Estimates, from a fitted model

# ML-estimated shear modulus [GPa]; ML-estimated formation enthalpy [eV per atom]; ML-estimated volume per atom [Å³]; ML-estimated melting point [kelvin]
Ba₂Nd₂Al₂WO₁₁, 62, -3.28, 13.66, 2000
Ca₀.₈La₀.₂, 9.2, -0.03, 43.4, 1000
Mg0.8Al0.2Zn2, 34.3, -0.13, 16.24, 870
Ti₆SnSiN₄, 115, -1.43, 12.11, 2300
CrIO, 23.3, -1.49, 20.4, 1400
CsI₅Te, 5.1, -0.60, 45.4, 650
CGeS2, 10.2, -0.03, 23.0, 670
CdGeN2, 76, -0.13, 13.06, 1600
Co0.6Fe0.4Br2, 9.2, -0.76, 25.7, 760
Mg₂ScIr, 37.0, -0.50, 18.40, 1400